Surrogate-model predictions

[ML-estimated DFT-HSE06] α-alumina (R3̄c, rhombohedral), iron incorporated on the aluminum sublattice adjacent to iron incorporated on the aluminum sublattice (remark: shallow levels aren't counted): donor level (0/+) below E_c = 7.04 eV
[ML-predicted DFT-r2SCAN] lithium tantalate (R3c, rhombohedral), diffusion of interstitial platinum, rhombohedral, +2 charge state: migration barrier = 2.14 eV